Rough figures, taken from calculations and perturbed at random

formula	symmetry	system	functional	remark	result
HfZrO4	Pc	W on Hf's site next to a vacancy of O, an ordered alloy	approximate HSE06	-	pairing energy (energy released on pairing) for W_Hf^{0} + V_O^{+} → (W_Hf–V_O)^{+} 0.64 eV
tetragonal SrTiO3	-	Sb_i migration, charge state +3	approximate r²SCAN	At the highest saddle the closed shell isn't the lowest electronic state	E_mig for 3D diffusion 1.68 eV
diamond cubic Si	Fd-3m	Al_Si-Na_i	approximate HSE06	-	pairing energy (energy released on pairing) for Al_Si^{-} + Na_i^{+} → (Al_Si–Na_i)^{0} 0.72 eV
zinc-blende GaAs	F-43m	As on Ga's site next to Cu on Ga's site	approximate HSE06	at or just beyond a band edge in HSE06	(−/2−) level relative to the valence band maximum 1.51 eV
hexagonal La2O3	-	Sr_La-V_La	approximate HSE06	the host may rearrange around Sr_La–v_La(0); the host may rearrange around v_La(0)	pairing energy (energy released on pairing) for Sr_La^{0} + V_La^{0} → (Sr_La–V_La)^{0} 0.75 eV
hafnon (HfSiO4)	-	F_O-La_Hf	approximate HSE06	-	pairing energy (energy released on pairing) for F_O^{+} + La_Hf^{-} → (F_O–La_Hf)^{0} 0.63 eV
bulk 2H-WSe2	-	Co_i migration, charge state 0, unpaired electrons: 1	approximate r²SCAN	At the lowest form or the saddle a carrier is only weakly bound, and spreads over much of the supercell	migration energy for two-dimensional diffusion in the (0 0 1) plane 1.37 eV
zinc-blende ZnS	F-43m	Ag_Zn-V_Zn	approximate HSE06	the host may rearrange around Ag_Zn–v_Zn(0); Ag_Zn–v_Zn can rearrange into a lower defect	pairing energy (energy released on pairing) for neutral defects 0.61 eV